The following values are all machine-learning estimates of the named functional's results, rather than calculations or measurements. Some random noise has been added.

The entry for the TiAl(101)/olivine-structured BeAl₂O₄(101) interface after the addition of fluorine at an areal density of 7.9 nm^-2 (remark: not checked against measurements) records the ML-estimated r2SCAN meta-GGA film-substrate work of separation (including relaxation, with the impurity remaining on the surface where it is more stable) as 0.6 J m⁻².
In ML-estimated r2SCAN meta-GGA, the work of separation after relaxation associated with Sn(100) deposited over 5.7 atoms of oxygen per square nanometre on lithium niobate-structured LiTaO₃(10-10) (remark: not checked against measurements) is 0.4 J m⁻².
According to ML-estimated r2SCAN meta-GGA, the segregation energy per atom (most stable interface position minus a position inside the semiconductor) for the Zn_i defect at the interface of SiGe(110) with an overlayer of Cr (bcc) (remark: an idealized interface) equals -2.1 eV.
With ML-estimated r2SCAN meta-GGA, the energy of segregation (dopant at the optimal interface site minus dopant in the semiconductor) for substitutional boron at an interface site in the Mo₃Ga/Si(111) stack (remark: an idealized interface) is -1.2 eV.
Based on ML-estimated r2SCAN meta-GGA, the solute segregation energy (energy with the dopant at its preferred interface site less that with it in the semiconductor) for one tungsten atom in an interstitial position in the interfacial region of Mo₂B (relaxed from COD 1511240)/Ge(111) (remark: an idealized interface) is estimated at -3.9 eV.
With exchange and correlation described by ML-estimated r2SCAN meta-GGA, the interface segregation energy (referenced to the dopant inside the semiconductor, negative if the best interface site attracts it) for the B_i defect at the interface of a-Nb₀.₉Ti₀.₁O₂.₄₅ on SiGe(001) (remark: an idealized interface; a learned potential made the glass) is -3.57 eV.
